# Surrogate-model predictions for real and hypothetical materials (not calculations)

| crystal | space group | system | theory | remark | result |
|---|---|---|---|---|---|
| ureyite (NaCrSi2O6) | - | (110) facet | ML-r²SCAN | - | VBM depth below vacuum 5.96 eV |
| (SiO2)0.654(La2O3)0.204(MgO)0.111(K2O)0.031 glass | - | - | ML-r²SCAN+rVV10 | a learned potential made the glass | Young's modulus 73 GPa |
| F-43m ZnS(110) on P-4m2 Ga2AsP(112) [zincblende (110)] | - | - | ML-r²SCAN+rVV10 with HSE06 band edges | - | valence band offset Ev(ZnS) − Ev(Ga2AsP) -1.36 eV |
| Au2ZnAg2 | P63/mmc | - | ML-r²SCAN | - | predicted band gap Eg 0.00 eV |
| trigonal Sn2GeSb6Te9 | No. 164 | - | ML-r²SCAN | - | bulk modulus B 31.9 GPa |
| tetragonal Ba2Au3PdGe4 | No. 115 | - | ML-r²SCAN | - | ħω_p 4.47 eV |
| BaHfWO6 | Pnnm | Ba vacancy | ML-HSE06 | further charges may be stable | (0/+) charge transition level above the VBM 1.14 eV |
| Al0.57B0.24Si0.19O0.7N0.597 glass | - | - | ML-r²SCAN+rVV10 | a learned potential made the glass | Young's modulus 164 GPa |
| V3NiRh4 | Pmma | - | ML-r²SCAN | - | shear modulus 106 GPa |
| glassy Co62K38 (at.%) | - | - | ML-r²SCAN | a learned potential made the glass | mass density 4.36 g cm⁻³ |
| amorphous B39Si36Ca25 oxide | - | - | ML-r²SCAN+rVV10 | a learned potential made the glass | mass density 2.45 g cm⁻³ |
| trigonal KZnAlAs2 | No. 156 | - | ML-r²SCAN+rVV10 | without LO-TO splitting | ω_max(Γ) 337 cm-1 |
| W(110) deposited on delafossite-structured PtCoO2(01−12) | - | - | ML-r²SCAN+rVV10 | this method failed a lab check | interfacial cleavage energy 3.68 J m⁻² |
| Ge9Si22Se69 glass (at.%) | - | - | ML-r²SCAN+D3 | a learned potential made the glass | predicted Eg (without band tails) 2.06 eV |
| orthorhombic Sr2NaO3 | No. 71 | - | ML-r²SCAN | - | bulk modulus B 72 GPa |
| orthorhombic Sr2MgSnTe5 | No. 36 | - | ML-HSE06 | - | predicted band gap Eg 0.09 eV |